Compound & Method & Remark & Estimated Tauc gap [eV] \\
\hline
glassy SiYMgOxNy (Si:Y:Mg = 66:27:7, O:N = 77:23) & ML-r²SCAN with HSE06's shift & a learned potential made the glass; this method failed a lab check & 5.18 \\
glassy Ta0.92La0.08O2.42 & ML-r²SCAN with HSE06's shift & a learned potential made the glass; this method failed a lab check & 4.69 \\
amorphous Hf37Al35La28 oxide & ML-r²SCAN with HSE06's shift & a learned potential made the glass; this method failed a lab check & 5.71 \\
glassy Y0.65Nb0.35O1.85 & ML-r²SCAN with HSE06's shift & a learned potential made the glass; this method failed a lab check & 4.56 \\
glassy SiAlCaBOxNy (Si:Al:Ca:B = 77:11:7:5, O:N = 72:28) & ML-r²SCAN with HSE06's shift & a learned potential made the glass; this method failed a lab check & 5.61 \\
glassy SiTiOxNy (Si:Ti = 54:46, O:N = 93:7) & ML-r²SCAN with HSE06's shift & a learned potential made the glass; this method failed a lab check & 4.16 \\
glassy In8Se19Te54Y19 & ML-r²SCAN with HSE06's shift & a learned potential made the glass; this method failed a lab check & 1.05 \\
glassy Si0.77Al0.13B0.06Mg0.04O1.865 & ML-r²SCAN with HSE06's shift & a learned potential made the glass; this method failed a lab check & 7.20 \\